{"compound": "S-Te-Ca glass (32 at.% Te and 4 at.% Ca, balance S)", "method": "ML-r2SCAN+rVV10", "remark": "a learned potential made the glass", "Young's modulus [GPa]": 15}
{"compound": "LaCu6Zn6(0 0 1) surface", "space_group": "Immm", "method": "ML-r2SCAN+rVV10", "surface energy [J/m²]": 1.5}
{"compound": "RbY4Hf3TaO16", "space_group": "R3m", "method": "ML-r2SCAN+rVV10", "mean electron effective mass [electron masses]": 3}
{"compound": "Li2Al2Ta2O9(10-11) surface", "space_group": "P-3c1", "method": "ML-DFT-r2SCAN", "surface energy [J/m²]": 1.2}